ML-HSE06 with spin–orbit coupling gives the Si₀.₆₂₅Ge₀.₃₄₃₇₅Sn₀.₀₃₁₂₅/Sn heterojunction on Ge(110) (remark: this method failed a lab check) a barrier height for electrons going from Si₀.₆₂₅Ge₀.₃₄₃₇₅Sn₀.₀₃₁₂₅ to Sn of 0.0 eV.
ML-HSE06 with spin–orbit coupling gives In0.8125Al0.1875Sb/AlAs0.375Sb0.625 on GaSb(001) (remark: this method failed a lab check) a barrier height for electrons going from In₀.₈₁₂₅Al₀.₁₈₇₅Sb to AlAs₀.₃₇₅Sb₀.₆₂₅ of 0.1 eV.
ML-HSE06 with spin–orbit coupling gives the Al₀.₈₁₂₅In₀.₁₈₇₅N/Ga₀.₅₆₂₅Al₀.₄₃₇₅N heterojunction on ZnO(0001) (remark: this method failed a lab check) a barrier height for electrons going from In₀.₁₈₇₅Al₀.₈₁₂₅N to Al₀.₄₃₇₅Ga₀.₅₆₂₅N of 0.1 eV.
ML-HSE06 with spin–orbit coupling gives the In₀.₀₆₂₅Al₀.₈₇₅Ga₀.₀₆₂₅N/Ga₀.₆₈₇₅Al₀.₃₁₂₅N heterojunction on GaN(0001) (remark: this method failed a lab check) a barrier height for electrons going from In₀.₀₆₂₅Al₀.₈₇₅Ga₀.₀₆₂₅N to Al₀.₃₁₂₅Ga₀.₆₈₇₅N of -0.5 eV.
ML-HSE06 with spin–orbit coupling predicts that the Ga₀.₃₁₂₅In₀.₆₈₇₅P/Ge₀.₄₀₆₂₅Si₀.₅₉₃₇₅ heterojunction on Si₀.₇₅Ge₀.₂₅(001) (remark: this method failed a lab check) has a barrier height for electrons going from In₀.₆₈₇₅Ga₀.₃₁₂₅P to Si₀.₅₉₃₇₅Ge₀.₄₀₆₂₅ of -0.1 eV.
ML-HSE06 with spin–orbit coupling gives the In₀.₀₆₂₅Ga₀.₉₃₇₅As₀.₁₂₅Sb₀.₈₇₅/AlSb heterojunction on GaSb(001) (remark: this method failed a lab check) a barrier height for electrons going from In₀.₀₆₂₅Ga₀.₉₃₇₅As₀.₁₂₅Sb₀.₈₇₅ to AlSb of 0.6 eV.
ML-HSE06 with spin–orbit coupling predicts that the Ga₀.₆₈₇₅In₀.₃₁₂₅As/Al₀.₃₁₂₅Ga₀.₆₈₇₅As₀.₅P₀.₅ heterojunction on AlAs₀.₅P₀.₅(001) (remark: this method failed a lab check) has a barrier height for electrons going from In₀.₃₁₂₅Ga₀.₆₈₇₅As to Al₀.₃₁₂₅Ga₀.₆₈₇₅As₀.₅P₀.₅ of 0.5 eV.
ML-HSE06 with spin–orbit coupling gives the Sn/Si₀.₃₄₃₇₅Ge₀.₆₂₅Sn₀.₀₃₁₂₅ heterojunction on Si(001) (remark: this method failed a lab check) a barrier height for electrons going from Sn to Si₀.₃₄₃₇₅Ge₀.₆₂₅Sn₀.₀₃₁₂₅ of 0.0 eV.
ML-HSE06 with spin–orbit coupling predicts that Al0.8125Ga0.1875P0.8125Sb0.1875/In0.25Ga0.75P on Al0.8125Ga0.1875P(110) (remark: this method failed a lab check) has a barrier height for electrons going from Al₀.₈₁₂₅Ga₀.₁₈₇₅P₀.₈₁₂₅Sb₀.₁₈₇₅ to In₀.₂₅Ga₀.₇₅P of 0.5 eV.
ML-HSE06 with spin–orbit coupling predicts that the MgSe₀.₅₆₂₅S₀.₄₃₇₅/Al₀.₉₃₇₅In₀.₀₆₂₅Sb heterojunction on ZnSe(110) (remark: this method failed a lab check) has a barrier height for electrons going from MgS₀.₄₃₇₅Se₀.₅₆₂₅ to In₀.₀₆₂₅Al₀.₉₃₇₅Sb of -0.3 eV.
ML-HSE06 with spin–orbit coupling gives the GaSb/In₀.₁₂₅Al₀.₈₇₅As₀.₃₁₂₅Sb₀.₆₈₇₅ heterojunction on InP(001) (remark: this method failed a lab check) a barrier height for electrons going from GaSb to In₀.₁₂₅Al₀.₈₇₅As₀.₃₁₂₅Sb₀.₆₈₇₅ of 0.0 eV.
ML-HSE06 with spin–orbit coupling gives the Cd₀.₈₁₂₅Zn₀.₁₈₇₅Se/Cd₀.₈₇₅Mg₀.₁₂₅S₀.₆₂₅Se₀.₃₇₅ heterojunction on InP(001) (remark: this method failed a lab check) a barrier height for electrons going from Zn₀.₁₈₇₅Cd₀.₈₁₂₅Se to Cd₀.₈₇₅Mg₀.₁₂₅S₀.₆₂₅Se₀.₃₇₅ of 0.1 eV.